Formula; Space group; Case; Theory; Remark; Result
Pt3Sb; Pm-3m; (111) surface; ML-DFT-r2SCAN; -; r²SCAN ΔE_ads(F) 0.10 eV
glassy Al-Si-Sr-Ti-O (cation ratio Al:Si:Sr:Ti = 39:33:20:8); -; -; ML-DFT-r2SCAN; a learned potential made the glass; predicted band gap (tail states included) 3.58 eV
monoclinic Rb2SrP2O7; #15; -; ML-DFT-r2SCAN; -; static ε_r 7.1
trigonal lithium yttrium bismuth telluride Li2YBiTe; #164; V_Y^0 center, yttrium-rich environment; ML-DFT-r2SCAN; -; defect formation energy 4.15 eV